# A fitted model's guesses for known or invented materials (not simulated directly)

With an ML model of a dielectric-dependent hybrid+SOC, we obtain for LaAl$_{0.5}$Y$_{0.5}$O$_{3}$/LaSc$_{0.25}$Lu$_{0.75}$O$_{3}$ on a (001) PbHfO$_{3}$ substrate (remark: this method failed a lab check) a CBO (LaSc$_{0.25}$Lu$_{0.75}$O$_{3}$ relative to LaAl$_{0.5}$Y$_{0.5}$O$_{3}$) of 0.1 eV.

Calculations on KNbO$_{3}$/BaZr$_{0.5}$Ti$_{0.5}$O$_{3}$ on a (001) KSbO$_{3}$ substrate with an ML model of a dielectric-dependent hybrid+SOC (remark: this method failed a lab check) yield a CBO (BaZr$_{0.5}$Ti$_{0.5}$O$_{3}$ relative to KNbO$_{3}$) of 1.1 eV.

With an ML model of a dielectric-dependent hybrid+SOC, we obtain for Sr$_{0.5}$Pb$_{0.5}$Sn$_{0.75}$Ti$_{0.25}$O$_{3}$/LaScO$_{3}$ on a (001) Ca$_{0.5}$Pb$_{0.5}$Sn$_{0.5}$Ti$_{0.5}$O$_{3}$ substrate (remark: this method failed a lab check) a CBO (LaScO$_{3}$ relative to Sr$_{0.5}$Pb$_{0.5}$Sn$_{0.75}$Ti$_{0.25}$O$_{3}$) of 1.6 eV.

With an ML model of a dielectric-dependent hybrid+SOC, we obtain for β-Al$_{0.5}$In$_{0.5}$GaO$_{3}$/β-(Al$_{0.375}$Ga$_{0.625}$)$_{2}$O$_{3}$ on a (001) β-In$_{0.5}$Ga$_{1.5}$O$_{3}$ substrate (remark: this method failed a lab check) a CBO (β-Al$_{0.75}$Ga$_{1.25}$O$_{3}$ relative to β-Al$_{0.5}$In$_{0.5}$GaO$_{3}$) of 0.4 eV.

With an ML model of a dielectric-dependent hybrid+SOC, we obtain for β-Al0.25Ga1.75O3/β-In2O3 on β-Ga2O3(−201) (remark: this method failed a lab check) a CBO (β-In$_{2}$O$_{3}$ relative to β-Al$_{0.25}$Ga$_{1.75}$O$_{3}$) of -1.2 eV.

With an ML model of a dielectric-dependent hybrid+SOC, we obtain for BaSnO$_{3}$/Ba$_{0.5}$Pb$_{0.5}$ZrO$_{3}$ on a (001) LaInO$_{3}$ substrate (remark: this method failed a lab check) a CBO (Ba$_{0.5}$Pb$_{0.5}$ZrO$_{3}$ relative to BaSnO$_{3}$) of 2.3 eV.

With an ML model of a dielectric-dependent hybrid+SOC, we obtain for the BiAlxSc1−xO3 (x = 0.75)–La0.5Bi0.5Al0.25Sc0.75O3 heterointerface on a (001) Sr0.5Pb0.5ZrO3 substrate (remark: this method failed a lab check) a CBO (La$_{0.5}$Bi$_{0.5}$Al$_{0.25}$Sc$_{0.75}$O$_{3}$ relative to BiAl$_{0.75}$Sc$_{0.25}$O$_{3}$) of 0.8 eV.

With an ML model of a dielectric-dependent hybrid+SOC, we obtain for NaTa$_{0.5}$Sb$_{0.5}$O$_{3}$/SrSn$_{0.75}$Ti$_{0.25}$O$_{3}$ on a (001) PrScO$_{3}$ substrate (remark: this method failed a lab check) a CBO (SrSn$_{0.75}$Ti$_{0.25}$O$_{3}$ relative to NaTa$_{0.5}$Sb$_{0.5}$O$_{3}$) of 0.5 eV.